Estimates from a network trained on simulations (not first-principles results):

Calculations on the cubic InSb (110)/cubic PbS (110) heterointerface with ML-r2SCAN+rVV10 with HSE06 band edges yield a valence band offset of InSb with respect to PbS of 0.5 eV.
With ML-r2SCAN+rVV10 with HSE06 band edges, we obtain for the tetragonal AlGaAs2 (112) [zincblende (110)]/cubic ZnSe (100) heterointerface a valence band offset of AlGaAs2 with respect to ZnSe of 0.6 eV.